Estimated by a model fitted to DFT

β-Ga2O3, Zr substituting for Ga beside C at a Ga site / ML-HSE06 / neutral-state association energy 0.48 eV
zinc-blende GaAs (F-43m), nearest-neighbor pair of Te substituting for As and P at a Ga site / estimated HSE06 / binding energy (positive if they attract) (P_Ga(+2) + Te_As(+1) → P_Ga–Te_As(+3)) -0.96 eV
quartz-type GeO2, S on the O sublattice adjacent to a single I atom replacing O / ML-predicted HSE06 / binding energy of the neutral pair 0.49 eV
quartz (SiO2) (P3221), one Sr atom in place of a host Si atom immediately neighbouring a single Y atom replacing Si / estimated HSE06 / binding energy (positive if they attract) (Sr_Si(-1) + Y_Si(-1) → Sr_Si–Y_Si(-2)) 0.31 eV
diamond (C), substitutional fluorine adjacent to a vanadium interstitial defect / ML-HSE06 hybrid DFT / complex binding energy (F$_{C}^{-}$ + vanadium$_{i}^{+}$ ⇌ (F$_{C}$–vanadium$_{i}$)$^{0}$, energy cost of separating the pair) 6.57 eV
monoclinic HfO2, In_Hf-K_i complex / ML-predicted HSE06 / binding energy (positive if they attract) (between neutral defects) 5.53 eV
cubic In2O3, W at a site normally held by In next to one W atom in place of a host In atom / estimated HSE06 / energy lowering upon pairing, W_In(+3) + W_In(+3) → W_In–W_In(+6) -2.49 eV
4H-SiC, N substituting for Si directly beside an interstitial F atom / estimated HSE06 / binding energy of the neutral pair 3.54 eV
tungstenite (WS2) (P63/mmc), oxygen substituting for sulfur next to a Si_S substitution / surrogate HSE06 / binding energy (positive if they attract) (between neutral defects) 0.17 eV
wurtzite GaN, La atom occupying a Ga site paired with a C interstitial / ML-HSE06 / energy released by the reaction La_Ga(0) + C_i(+1) → La_Ga–C_i(+1) 0.4 eV
monoclinic ZrO2 (P21/c), As-on-O substitution as a nearest neighbour of Ta on the Zr sublattice / ML-predicted HSE06 / fixed-charge binding energy for As_O(-1) + Ta_Zr(0) → As_O–Ta_Zr(-1) 0.41 eV
h-BN (P63/mmc), nearest-neighbor pair of phosphorus substituting for boron and substitutional arsenic on the boron sublattice / estimated HSE06 / Fermi-level-dependent binding energy at the valence band's top -3.19 eV
α-Al2O3 (R-3c), 1NN complex of the C interstitial with P at a site normally held by Al / estimated HSE06 / reaction energy gain for P_Al(0) + C_i(0) → P_Al–C_i(0) 3.3 eV
silicon, I_Si-Sb_Si complex / ML-estimated HSE06 / complex binding energy, I_Si(0) + Sb_Si(+1) → I_Si–Sb_Si(+1) 0.39 eV
InGaZnO4 (P2/m), Ag_Zn-F_i pair, an ordered alloy / ML-predicted HSE06 / binding energy for Ag_Zn(0) + F_i(-1) → Ag_Zn–F_i(-1) 0.63 eV
zinc-blende InP, Li occupying one In site paired with the W-on-In substitution at nearest-neighbour distance / surrogate HSE06 / binding energy (positive if they attract) (Li_In(-2) + W_In(+3) → Li_In–W_In(+1)) 1.7 eV
zinc-blende AlAs, substitutional Ga on the Al sublattice next to interstitial Cu / surrogate HSE06 / E_B (neutral) 0.1 eV
rock-salt MgO, tellurium on the oxygen site beside magnesium replacing an oxygen atom / surrogate HSE06 / reaction energy gain for Mg_O(0) + Te_O(0) → Mg_O–Te_O(0) 1.58 eV
wurtzite ZnO (P63mc), fluorine interstitial beside a tantalum atom occupying a zinc site / estimated HSE06 / reaction energy gain for Ta_Zn(+2) + F_i(-1) → Ta_Zn–F_i(+1) 1.25 eV
germanium, 1NN complex of the Ga-on-Ge substitution with the Zn-on-Ge substitution / ML-predicted HSE06 / stabilization energy of the pair in Ga_Ge(-1) + Zn_Ge(-2) + h⁺ → Ga_Ge–Zn_Ge(-2) -0.38 eV
beta-Si3N4 (P63/m), substitutional Zr on the Si site adjacent to Fe at an interstitial site / ML-predicted HSE06 / complex binding energy for total charge +2 0.51 eV
w-AlN, substitutional Ti on the Al site next to As substituting for Al / ML-HSE06 / energy released by the reaction As_Al(+1) + Ti_Al(+1) → As_Al–Ti_Al(+2) -0.22 eV
2H-WSe2 (P63/mmc), nearest-neighbour configuration of the F interstitial and P on the Se sublattice / ML-predicted HSE06 / binding energy (positive if they attract) (P_Se(-1) + F_i(-1) → P_Se–F_i(-2)) -0.28 eV